All results below come from a machine-learned surrogate that estimates what the named method would give; none is a calculation or measurement. Some random noise has been added.

Note that the estimated r2SCAN+rVV10 work of separation (relaxed, with the impurity staying on whichever surface gives the lower energy) for the Ag(001)-on-Mo2N(001) (anti-anatase structure) interface carrying 9.7 atoms/nm² of O (remark: this method has passed no lab check, and failed one on pairs that react) is 1.29 J/m².
With exchange and correlation described by estimated r2SCAN, the film-substrate work of separation (including relaxation, with the impurity remaining on the surface where it is more stable) for the Cu(111)/TiSi-ended Ti5Si3(10-11) (Mn5Si3 structure) junction incorporating 5.7 Zr atoms per square nanometre (remark: not checked against measurements) is about 2.8 J/m2.
The estimated r2SCAN result for the relaxed adhesion energy (work per area to split the interface, minimized over which surface keeps the impurity) of Bi(0001)/wurtzite-type GaN(10-10) with 1.3e15 atoms/cm² of B between film and substrate (remark: not checked against measurements) is 0.44 J/m2.
Within the estimated r2SCAN+rVV10 approximation, the work of separation (relaxed separated slabs minus the joined interface, per unit area, with the impurity on its preferred side) for the In(101)/WSi2(001) (molybdenum disilicide structure) boundary decorated with Cl at an areal density of 3.6 nm^-2 (remark: this method has passed no lab check, and failed one on pairs that react) takes the value 0.98 J/m2.
For the relaxed work of separation (impurity left on the energetically preferred surface) of a film of Zn(0001) on W-ended tungsten carbide-type WC(0001) with 2.0 B atoms per square nanometre at the interface (remark: not checked against measurements), estimated r2SCAN yields about 2.84 J/m².
[estimated r2SCAN] The relaxed separation energy per unit area for spinel-type MgAl2O4(001) coated with Ta(110), with C at a dose of 1.2e15 cm^-2 at the boundary (remark: not checked against measurements) is 0.43 J/m².
In the case of the Pd(001)/ζ-Fe2N-type W2C(111) interface with O at an areal density of 9.2 nm^-2 (remark: not checked against measurements), the work of adhesion (energy per area to part the interface into relaxed surfaces, leaving the impurity where the energy is lower) from estimated r2SCAN is 0.9 J/m².
The relaxed film-substrate work of separation that estimated r2SCAN+rVV10 assigns to W(110) bonded to N-ended tungsten carbide-type TaN(10-12) with 1.2e15 atoms/cm² of Mn in between (remark: this method has passed no lab check, and failed one on pairs that react) is 4.1 J/m².
In the estimated r2SCAN+rVV10 description of an interface holding 0.44 ML of Al between Cu(111) and IrO2(101) (rutile structure) (remark: this method has passed no lab check, and failed one on pairs that react), the relaxed work of separation is 1.71 J/m².
The value we adopt for the estimated r2SCAN+rVV10 interfacial work of separation of the Cr(110)/Pd2Si(10-11) (Fe2P structure) boundary decorated with 2.3 atoms/nm² of F (remark: this method has passed no lab check, and failed one on pairs that react) is 2.5 J/m².
Based on estimated r2SCAN, the relaxed work of adhesion for rock salt-type ZrC(001) coated with Al3Sc(111), with H at 11.3 atoms per nm² at the boundary (remark: not checked against measurements) is estimated at about 1.10 J/m2.
The predicted relaxed work of separation for a layer of Pd(111) on a substrate of Mo2C(111) (ζ-Fe2N structure) with 8.2e14 Si atoms per square centimetre sandwiched between them (remark: not checked against measurements), using estimated r2SCAN, is 2.3 J/m².
Checked the estimated r2SCAN relaxed work of separation for Al3Sc(111) deposited over 10.1 atoms of N per square nanometre on anti-CdI2-type Ta2C(0001) (remark: not checked against measurements) and got 2.0 J/m².
